Estimated by a model fitted to DFT

Pm-3m RuAl(110) on top of P6_3/mmc PdTe(10-10) / ML-predicted r2SCAN+rVV10 / work of interfacial separation 2.38 J m-2
Fm-3m Cu(100) on R-3m Bi(01-15) / ML-predicted r2SCAN+rVV10 / work of interfacial separation 1.56 J m-2